ML estimates for real and hypothetical materials (not first-principles results)

With ML-r2SCAN+rVV10 with HSE06 band edges, we obtain for the tetragonal NbP(001)/SiC(110) (F$\bar{4}$3m) contact (remark: this method failed a lab check) an electron barrier of 0.67 eV.

With ML-r2SCAN+rVV10 with HSE06 band edges, we obtain for the CrB-type TaB(111)/hexagonal YSF(0001) contact (remark: this method failed a lab check) an electron barrier of 0.87 eV.

Calculations on the orthorhombic Ni$_{3}$B(011)/cubic Mg$_{2}$Si(111) contact with ML-r2SCAN+rVV10 with HSE06 band edges (remark: this method failed a lab check) yield an electron barrier of 0.15 eV.

Calculations on the face-centered cubic Al(110)/hexagonal SrCuAs(11$\bar{2}$0) contact with ML-r2SCAN+rVV10 with HSE06 band edges (remark: this method failed a lab check) yield an electron barrier of 0.41 eV.

Calculations on the body-centered cubic Nb(110)/α-Li$_{2}$O(111) contact with ML-r2SCAN+rVV10 with HSE06 band edges (remark: this method failed a lab check) yield an electron barrier of 3.54 eV.

Calculations on the hexagonal Ti(0001)/tetragonal SrCu$_{2}$O$_{2}$(100) contact with ML-r2SCAN+rVV10 with HSE06 band edges (remark: this method failed a lab check) yield an electron barrier of 0.83 eV.

With ML-r2SCAN+rVV10 with HSE06 band edges, we obtain for the TiSi$_{2}$(111) (Fddd)/tetragonal AgIn$_{5}$Se$_{8}$(001) contact (remark: this method failed a lab check) an electron barrier of 0.04 eV.

With ML-r2SCAN+rVV10 with HSE06 band edges, we obtain for the tetragonal Mo$_{5}$Si$_{3}$(100)/tetragonal AlInAs$_{2}$(001) [zincblende (100)] contact (remark: this method failed a lab check) an electron barrier of 0.64 eV.

With ML-r2SCAN+rVV10 with HSE06 band edges, we obtain for the face-centered cubic Au(111)/BF$_{3}$(0001) (R$\bar{3}$c) contact, lattice match 3 (remark: this method failed a lab check) an electron barrier of 3.58 eV.

Calculations on P63/mmc Zr(0001) on C2/c Nb2O5(100) with ML-r2SCAN+rVV10 with HSE06 band edges (remark: this method failed a lab check) yield an electron barrier of 0.27 eV.

With ML-r2SCAN+rVV10 with HSE06 band edges, we obtain for the full-Heusler Co$_{2}$FeSi(110)/rhombohedral Bi$_{2}$Te$_{2}$S(0001) contact (remark: this method failed a lab check) an electron barrier of -0.74 eV.

Calculations on P63/mmc TaS2(0001) on Fm-3m SnTe(100) with ML-r2SCAN+rVV10 with HSE06 band edges (remark: this method failed a lab check) yield an electron barrier of 0.55 eV.

With ML-r2SCAN+rVV10 with HSE06 band edges, we obtain for Pm-3m AuZn(110) on Fm-3m BaTe(100) (remark: this method failed a lab check) an electron barrier of 0.70 eV.

With ML-r2SCAN+rVV10 with HSE06 band edges, we obtain for I4/mcm TiSb2(110) on P3121 AlAsO4(01-12), fit 3 (remark: this method failed a lab check) an electron barrier of 1.45 eV.

Calculations on P-3m1 Ta2C(10-10) on Pnma BaH2(100) with ML-r2SCAN+rVV10 with HSE06 band edges (remark: this method failed a lab check) yield an electron barrier of 1.12 eV.

With ML-r2SCAN+rVV10 with HSE06 band edges, we obtain for Fm-3m InTe(110) on F-43m InSb(110) (remark: this method failed a lab check) an electron barrier of -0.11 eV.